formula  functional  remark  result
melt-quenched amorphous Se0.44Te0.23Ge0.2Sb0.13  ML-HSE06  a learned potential made the glass  predicted E_g excluding tail states 1.8 eV
melt-quenched amorphous Te0.67Se0.17Ge0.1As0.06  ML-r²SCAN+D3  a learned potential made the glass  predicted E_g excluding tail states 1.0 eV
amorphous La68Al32 oxide  ML-r²SCAN  a learned potential made the glass  predicted band gap E_g including band-tail states 3.9 eV
melt-quenched amorphous Si0.47Te0.4Sb0.13  ML-r²SCAN+D3  a learned potential made the glass  predicted E_g excluding tail states 1.2 eV
melt-quenched amorphous titanium silicon oxynitride (Ti0.67Si0.33O1.455N0.364)  ML-r²SCAN  a learned potential made the glass  predicted band gap E_g including band-tail states 2.1 eV
amorphous Sn16Ge13Sb12Te38S21  ML-r²SCAN+D3  a learned potential made the glass  predicted E_g excluding tail states 1.2 eV
melt-quenched amorphous strontium silicon tantalum oxynitride (Sr0.44Si0.35Ta0.21O0.885N0.52)  ML-r²SCAN  a learned potential made the glass  predicted band gap E_g including band-tail states 2.9 eV
melt-quenched amorphous As0.6Si0.17Se0.16Ga0.07  ML-r²SCAN+D3  a learned potential made the glass  predicted E_g excluding tail states 1.5 eV
melt-quenched amorphous S0.64As0.25Se0.11  ML-r²SCAN+D3  a learned potential made the glass  predicted E_g excluding tail states 2.0 eV
amorphous As11S45Se44  ML-HSE06  a learned potential made the glass  predicted E_g excluding tail states 2.5 eV
melt-quenched amorphous Se0.67Ga0.33  ML-r²SCAN+D3  a learned potential made the glass  predicted E_g excluding tail states 1.7 eV
melt-quenched amorphous aluminum silicon oxynitride (Al0.63Si0.37O1.514N0.114)  ML-r²SCAN  a learned potential made the glass  predicted band gap E_g including band-tail states 3.8 eV
amorphous Si48Y29Mg23 oxide  ML-HSE06  a learned potential made the glass  predicted band gap E_g including band-tail states 5.6 eV
melt-quenched amorphous Si0.51Al0.39Sc0.1O1.75  ML-HSE06  a learned potential made the glass  predicted band gap E_g including band-tail states 5.6 eV
amorphous Si57Mg27Ta16 oxynitride with 14% N  ML-r²SCAN  a learned potential made the glass  predicted band gap E_g including band-tail states 3.2 eV
melt-quenched amorphous S0.43Ge0.34Si0.2Sb0.03  ML-r²SCAN+D3  a learned potential made the glass  predicted E_g excluding tail states 1.6 eV
amorphous Si52Al48 oxynitride with 17% N  ML-HSE06  a learned potential made the glass  predicted band gap E_g including band-tail states 4.7 eV
amorphous As52La48 oxynitride with 20% N  ML-HSE06  a learned potential made the glass  predicted band gap E_g including band-tail states 3.9 eV
amorphous Si22Ga5Se73  ML-r²SCAN+D3  a learned potential made the glass  predicted E_g excluding tail states 2.0 eV
melt-quenched amorphous ScAlOx (Sc:Al = 54:46)  ML-HSE06  a learned potential made the glass  predicted band gap E_g including band-tail states 5.2 eV
amorphous As42Se58  ML-HSE06  a learned potential made the glass  predicted E_g excluding tail states 2.2 eV
melt-quenched amorphous Mg0.48Si0.39Y0.13O1.46  ML-r²SCAN  a learned potential made the glass  predicted band gap E_g including band-tail states 4.3 eV
melt-quenched amorphous silicon tantalum oxynitride (Si0.62Ta0.38O1.539N0.434)  ML-HSE06  a learned potential made the glass  predicted band gap E_g including band-tail states 3.5 eV
melt-quenched amorphous S0.51As0.44Ge0.05  ML-HSE06  a learned potential made the glass  predicted E_g excluding tail states 2.5 eV
melt-quenched amorphous Sr0.56Si0.37La0.07O1.41  ML-r²SCAN  a learned potential made the glass  predicted band gap E_g including band-tail states 4.0 eV
melt-quenched amorphous Te0.51As0.35Si0.1Ga0.04  ML-HSE06  a learned potential made the glass  predicted E_g excluding tail states 1.5 eV
melt-quenched amorphous silicon magnesium oxynitride (Si0.69Mg0.31O0.845N0.563)  ML-r²SCAN  a learned potential made the glass  predicted band gap E_g including band-tail states 3.3 eV
melt-quenched amorphous GaLaOx (Ga:La = 82:18)  ML-r²SCAN  a learned potential made the glass  predicted band gap E_g including band-tail states 3.4 eV
melt-quenched amorphous arsenic-sulfur (25 at.% As and 75 at.% S)  ML-HSE06  a learned potential made the glass  predicted E_g excluding tail states 2.8 eV
melt-quenched amorphous S0.51As0.22Sb0.16Te0.11  ML-r²SCAN+D3  a learned potential made the glass  predicted E_g excluding tail states 1.6 eV
melt-quenched amorphous As0.7Sb0.2Si0.06Te0.04  ML-HSE06  a learned potential made the glass  predicted E_g excluding tail states 1.4 eV
melt-quenched amorphous As0.82Si0.09S0.09  ML-r²SCAN+D3  a learned potential made the glass  predicted E_g excluding tail states 1.4 eV